# Learned estimates of DFT results (not first-principles results)

According to ML-r²SCAN+rVV10, RbSn2Te2InS6 (P-3m1, #164) has a ΔH_f of -0.56 eV per atom.

According to ML-r²SCAN with HSE06 band edges, the RuO2–Si(111) interface (remark: this method failed a lab check) has a φ_Bn of 0.42 eV.

According to ML-r2SCAN, Ni9Ru8Si8 (F-43m, #216) has an incompressibility of 242 GPa.

At the ML-r2SCAN level, CuAu2Zn (P4/mmm, #123) shows a predicted energy band gap of 0.00 eV.

According to ML-HSE06, NbMoO4 (P2_12_12, #18) has an electronic contribution to the dielectric constant of 7.17.

According to ML-r²SCAN+rVV10 with HSE06 band edges, a H interstitial defect in NaMnAlSe3 (Cc, #9) (at the allowed chemical potentials that minimize its formation energy) (remark: further charges may be stable) has a formation energy (E_F = E_g/2) of 1.55 eV.

At the ML-r2SCAN level, a neutral Te vacancy in BaCuSiTe3 (Pc, #7) (Te-rich growth conditions) shows a ΔE_f of 1.77 eV.

According to ML-r2SCAN, a V8O3N(001) slab (C2/m, #12) has a γ_surf of 1.86 J/m².

According to an ML model of a dielectric-dependent hybrid+SOC, the NaSb0.5Ta0.5O3/CaSnO3 heterojunction, strained to Sr0.5Pb0.5Hf0.75Ge0.25O3 (001) (remark: this method failed a lab check) has a conduction band offset (CaSnO3 relative to NaTa0.5Sb0.5O3) of -0.40 eV.

At the ML-r2SCAN level, Au4PtBi (C2/m, #12) shows an incompressibility of 125 GPa.

At the ML-r2SCAN level, the YIn–ZnTe(001) interface shows an interfacial energy γ of -0.78 J/m².

At the ML-r²SCAN+rVV10 with HSE06 band edges level, single-layer GaSe contacted by Bi(0001) (remark: this method failed a lab check) shows a φ_Bn of 0.64 eV.

At the ML-r2SCAN level, the NbH2–Ga2AsP(110) interface shows an interfacial energy γ of 1.03 J/m².

At the ML-r²SCAN+rVV10, from the Fermi surface level, Zr2AsSe (P4/mmm, #123) shows an average plasma frequency ω_p of 6.22 eV.

At the ML-LDA level, an Al2ZnPd4Pt4(10-11) slab (R-3m, #166) shows a γ_surf of 2.05 J/m².

According to ML-r2SCAN, TiNb3Al8Ga6Ir6 (I4/mmm, #139) has a shear elastic modulus of 100 GPa.